Calculated results with some random noise added

Q: What does approximate r2SCAN give for the 0 state of C on O moving with a neighbouring V_O in monoclinic HfO2?
A: The migration barrier (along [0 1 0]) is 2.68 eV.

Task: estimate the approximate r2SCAN result for the -2 state of the interstitial C atom in zircon, ZrSiO4.
Answer: long-range migration barrier (along [1 0 0]) 1.29 eV

Task: estimate the approximate r2SCAN result for Al on interstitial sites [+3] in 4H-SiC.
Answer: energy barrier for diffusion (excluding formation) (within the (0 0 1) plane) 2.62 eV

Q: What does approximate r2SCAN give for the +3 state of Ga interstitial in LaAlO3 (rhombohedral)?
A: The activation energy for migration (along [1 2 -1]) is 0.97 eV.

Q: What does approximate r2SCAN give for interstitial Hf atoms, q = +4 in BN in F-43m (zinc-blende)?
A: The migration barrier (in all three dimensions) is 4.28 eV.

Q: What does approximate r2SCAN give for Sn_int in charge state 0 in hafnon, HfSiO4 (remark: The lowest form's or the saddle's largest moves, in the smaller cell and then in HSE06, add up to over 0.8 Å, so HSE06's value is less sure)?
A: The migration barrier (along [0 0 1]) is 0.17 eV.

Task: estimate the approximate HSE06 result for Mg_i [+2] in TiO2 (anatase).
Answer: diffusion barrier (in all three dimensions) 0.68 eV

Q: What does approximate HSE06 give for interstitial Ni diffusion in MoS2 in P63/mmc (bulk 2H, charge 0)?
A: The diffusion barrier (within the (0 0 1) plane) is 1.47 eV.

Q: What does approximate HSE06 give for interstitially diffusing Br [+1] in litharge-type SnO?
A: The migration barrier (within the (0 0 1) plane) is 0.74 eV.

Task: estimate the approximate r2SCAN result for interstitial W diffusion in SrTiO3 in I4/mcm (tetragonal, charge +6) (remark: In r2SCAN a form with the displaced host atom further from the guest, or the host further rearranged, lies up to 0.1 eV below the lowest compact form).
Answer: migration enthalpy (in all three dimensions) 3.56 eV

Task: estimate the approximate r2SCAN result for the Hf interstitial carrying total charge +4 in SiO2 in P3221 (α-quartz) (remark: r2SCAN's barrier changed by +0.37 eV from the smaller supercell to the larger, so it may not be converged in the cell's size).
Answer: migration barrier (along [0 0 1]) 0.89 eV

Q: What does approximate r2SCAN give for B_i [-1] in AlN in P63mc (wurtzite, unpaired electrons: 2) (remark: If the spin changes on the way, to 0 unpaired electrons, the barrier in r2SCAN could be as low as 0.70 eV; In HSE06 the form with 0 unpaired electrons is 0.08 eV lower, and its own barrier is 0.64 eV)?
A: The migration energy (within the (0 0 1) plane) is 2.36 eV.

Task: estimate the approximate r2SCAN result for interstitially diffusing Mg with charge +2 in zinc-blende ZnS.
Answer: rate-limiting migration barrier (in all three dimensions) 0.9 eV

Task: estimate the approximate HSE06 result for H(i)(+1) in BeO (wurtzite).
Answer: migration barrier (within the (0 0 1) plane) 1.1 eV

Q: What does approximate r2SCAN give for Hf interstitial in the 0 charge state in C (diamond-cubic)?
A: The migration barrier (in all three dimensions) is 3.41 eV.

Q: What does approximate HSE06 give for Ru migration by the interstitial mechanism in Al2O3 in R-3c (corundum, charge +2) (remark: At the highest saddle the closed shell isn't the lowest electronic state)?
A: The migration barrier (along [0 0 1]) is 4.9 eV.

Task: estimate the approximate r2SCAN result for Al migration by the vacancy mechanism in BAs in F-43m (zinc-blende, on B's site, paired with a vacancy of B, charge -3) (remark: The r2SCAN search in 216 sites also met a path whose top is at only about 3.4 eV).
Answer: hopping barrier for long-range diffusion (in all three dimensions) 3.25 eV

Q: What does approximate r2SCAN give for migration of interstitial Cr in AlAs in F-43m (zinc-blende, charge +1, unpaired electrons: 5)?
A: The migration energy (in all three dimensions) is 0.71 eV.

Q: What does approximate r2SCAN give for Si hopping via vacancies in Cu in Fm-3m (fcc, on Cu's site, paired with a vacancy of Cu)?
A: The energy barrier for diffusion (excluding formation) (in all three dimensions) is 0.81 eV.

Task: estimate the approximate HSE06 result for Sn migration by the interstitial mechanism in ZnSe in F-43m (zinc-blende, charge 0).
Answer: long-range migration barrier (in all three dimensions) 0.34 eV

Q: What does approximate HSE06 give for interstitial vanadium diffusion in monoclinic zirconia in P2_1/c (2+ charge state, unpaired electrons: 3)?
A: The migration barrier (along [1 0 1]) is 2.61 eV.

Q: What does approximate HSE06 give for diffusing B interstitials in charge state +3 in fluorite CaF2 (remark: 1 of the search's elastic bands or relaxations gave no result, which could hide a lower path)?
A: The kinetic barrier to long-range diffusion (in all three dimensions) is 0.94 eV.

Task: estimate the approximate HSE06 result for interstitial ruthenium diffusion in GaAs in F-43m (zinc-blende, charge +2) (remark: At the highest saddle the closed shell isn't the lowest electronic state; If the spin changes on the way, to 2 unpaired electrons, the barrier in r2SCAN in the smaller cell could be as low as 1.29 eV; If the spin changes on the way, to 4 unpaired electrons, the barrier in r2SCAN in the smaller cell could be as low as 1.36 eV).
Answer: migration barrier (in all three dimensions) 1.27 eV

Task: estimate the approximate HSE06 result for interstitially diffusing B, q = +3 in LiTaO3 (rhombohedral).
Answer: energy barrier for diffusion (excluding formation) (along [1 2 -1]) 1.17 eV